Approximate values: calculated results with some random noise added.

Turning to a defect pair of a F interstitial defect and Si replacing Zr in monoclinic ZrO2 (remark: some electrons of Si_Zr–F_i(-3) may be the host's own; Si_Zr–F_i can rearrange into a lower defect), the approximate hybrid DFT (HSE06) metastable (2−/3−) thermodynamic transition level above the valence band edge amounts to about 4.8 eV.
The entry for a defect pair of substitutional P and substitutional C in c-Si records the approximate hybrid DFT (HSE06) (+/0) thermodynamic transition level above the valence band edge as 0.65 eV.
For reference, the approximate hybrid DFT (HSE06) binding energy Eb (energy released on pairing) for neutral pair from neutral constituents for a defect pair of a H interstitial defect and C replacing Al in α-Al2O3 (R-3c) is 5.36 eV.
Using approximate hybrid DFT (HSE06), we find that the (+/−) thermodynamic transition level below the conduction band edge for a defect pair of S replacing O and Mg replacing Ga in monoclinic Ga2O3 is about 2.0 eV.
The approximate DFT (r2SCAN) functional places the dopant energy at the interface relative to that in bulk In0.5Ga0.5P for Se incorporated on the P sublattice at the In0.5Al0.5P-on-In0.5Ga0.5P(001) interface (areal density 1.55 × 10¹⁴ cm⁻²) at about -0.03 eV.
What does approximate DFT (r2SCAN) give for the Eb (solute–vacancy, positive = attractive) of vacancy-mediated Mn diffusion on the Ag sublattice in fcc Ag (Fm-3m)? 0.06 eV.
